Neural-network predictions for possibly hypothetical materials

## Pu2BeSi3 in Fmmm
ML-r2SCAN results
rigidity modulus: 79 GPa

## Os (0001) coating on Sb2O3 (100)
ML-r2SCAN+rVV10 with HSE06 band edges results
electron barrier height: 1.35 eV